Machine-learning estimates, not calculations

With ML-predicted HSE06, we obtain for a complex of substitutional indium on the gallium sublattice and a C_i interstitial in α-GaN (remark: shallow levels aren't counted) a +1/0 ionization level above the VBM of 1.89 eV.
With surrogate HSE06, we obtain for Li replacing an Al atom beside a C atom occupying an O site in α-Al2O3 (R-3c) (remark: shallow levels aren't counted) a transition level for -2/-3 relative to the VBM of 5.17 eV.
With ML-predicted HSE06, we obtain for one K atom in place of a host Hf atom immediately neighbouring interstitial Li in monoclinic HfO2 (P21/c) (remark: shallow levels aren't counted) a 0/-2 level, VBM-referenced of 1.6 eV.